Estimated by a model fitted to DFT

Calculations on a trigonal BeF₂(101̄1)/trigonal CaI₂(0001) stack with ML-estimated r²SCAN+rVV10 yield a work of separation of 0.2 J/m².

With ML-estimated r²SCAN+rVV10, we obtain for a cubic Ta(110)/hexagonal Si₃N₄(112̄0) stack (remark: this method failed a lab check: work of separation) a work of separation of 3.5 J/m².

With ML-estimated r²SCAN+rVV10, we obtain for a cubic PrMg(100)/hexagonal NbB₂(0001) stack a work of separation of 3.8 J/m².

With ML-estimated r²SCAN+rVV10, we obtain for P-42m AgIn5Se8(001) on P-3m1 MgBe2N2(10-11) a work of separation of 0.5 J/m².

Calculations on P3121 IrGe4(0001) on P63/mmc Be(0001) with ML-estimated r²SCAN+rVV10 yield a work of separation of 2.5 J/m².

Calculations on a cubic GaAs(100)/tetragonal PrOBr(001) stack with ML-estimated r²SCAN+rVV10 yield a work of separation of 0.4 J/m².

Calculations on an orthorhombic Cu₃Al(001)/cubic Cu(111) stack with ML-estimated r²SCAN+rVV10 yield a work of separation of 3.3 J/m².

Calculations on Ni(001) on ZnF2(100) (rutile structure) with ML-estimated r²SCAN+rVV10 (remark: this method has passed no lab check, and failed one on pairs that react) yield a work of separation of 1 J/m².

Calculations on an orthorhombic Cs₂P₃(111)/hexagonal CdS(101̄0) stack with ML-estimated r²SCAN+rVV10 yield a work of separation of 0.4 J/m².

Calculations on a monoclinic HfZrO₄(001) [ferroelectric hafnia (100)]/orthorhombic SrN₆(011) stack with ML-estimated r²SCAN+rVV10 yield a work of separation of 0.7 J/m².

With ML-estimated r²SCAN+rVV10, we obtain for a cubic LuS(100)/tetragonal NbAs(001) stack a work of separation of 2.6 J/m².

With ML-estimated r²SCAN+rVV10, we obtain for an orthorhombic Nb₅B₆(010)/rhombohedral NaRhO₂(0001) stack (remark: this method failed a lab check: work of separation) a work of separation of 0.7 J/m².